Estimates for ideal, clean interfaces

crystal, functional, work of separation [J/m²]
B2 HoRh(111) on monoclinic MoO2(10-1), surrogate r2SCAN+rVV10, 2.4
hexagonal Hf(0001) on hexagonal ScTe(10-10), surrogate r2SCAN+rVV10, 1.48